Q: What does ML-r2SCAN on a learned potential's paths give for O vacancy hopping in Si3ZrO8 (P-1) (ion charge: -2, path: the easiest)?
A: The diffusion barrier is 1.01 eV.

Q: What does ML-HSE06 on a learned potential's paths give for Mg vacancy hopping in SrMgCdP2 (strontium magnesium cadmium phosphide) (Cm) (ion charge: 3, path: the easiest)?
A: The diffusion barrier is 1.20 eV.

Q: What does ML-r2SCAN+rVV10 on a learned potential's paths give for Fe migration by the vacancy mechanism in Mo8Fe (I4/mmm) (path: the easiest)?
A: The diffusion barrier is 1.67 eV.

Q: What does ML-r2SCAN on a learned potential's paths give for S diffusing interstitially in CsCuSiS3 (C2/m) (path: the easiest)?
A: The diffusion barrier is 0.57 eV.

Task: estimate the ML-r2SCAN+rVV10 on a learned potential's paths result for Ni diffusing interstitially in Ni2FTe2 (P63/mmc) (path: the easiest).
Answer: diffusion barrier 0.85 eV

Task: estimate the ML-HSE06 on a learned potential's paths result for Te diffusing interstitially in Mg3Be6ZnTe4S6 (Cmcm) (path: the easiest).
Answer: diffusion barrier 0.39 eV

Task: estimate the ML-r2SCAN on a learned potential's paths result for Mg vacancy hopping in MgWN2 (magnesium tungsten nitride) (P63/mmc) (ion charge: 2, path: the easiest).
Answer: diffusion barrier 2.30 eV

Q: What does ML-HSE06 on a learned potential's paths give for Ba vacancy hopping in BaO (barium oxide) (Fm-3m) (ion charge: 2, path: the easiest)?
A: The diffusion barrier is 1.26 eV.

Task: estimate the ML-HSE06 on a learned potential's paths result for O vacancy hopping in Ni2Ti3O8 (nickel titanium oxide) (P4332) (ion charge: -2, path: the easiest).
Answer: diffusion barrier 0.89 eV

Q: What does ML-r2SCAN on a learned potential's paths give for Ag vacancy hopping in Ag2CoSb (silver cobalt antimonide) (I4/mmm) (path: the easiest)?
A: The diffusion barrier is 0.32 eV.

Task: estimate the ML-r2SCAN on a learned potential's paths result for Ba vacancy hopping in Ba2HgO3 (barium mercury oxide) (Immm) (ion charge: 2, path: the easiest).
Answer: diffusion barrier 1.15 eV

Q: What does ML-r2SCAN+rVV10 on a learned potential's paths give for Pt vacancy hopping in KPt2S3 (potassium platinum sulfide) (R-3m) (ion charge: 3, path: the easiest)?
A: The diffusion barrier is 1.46 eV.

Task: estimate the ML-r2SCAN on a learned potential's paths result for Fe vacancy hopping in Fe-Mn compound Fe3Mn (Pm-3m) (path: the easiest).
Answer: diffusion barrier 0.81 eV

Task: estimate the ML-r2SCAN on a learned potential's paths result for O vacancy hopping in InGdO3 (indium gadolinium oxide) (Ibca) (ion charge: -2, path: the easiest).
Answer: diffusion barrier 0.75 eV

Task: estimate the ML-HSE06 on a learned potential's paths result for Zr diffusing interstitially in RaZrV2O8 (radium zirconium vanadium oxide) (P-3m1) (ion charge: 3, path: the easiest).
Answer: diffusion barrier 1.34 eV

Q: What does ML-r2SCAN on a learned potential's paths give for O diffusing interstitially in GeIr2O6 (Cmmm) (path: the easiest)?
A: The diffusion barrier is 0.92 eV.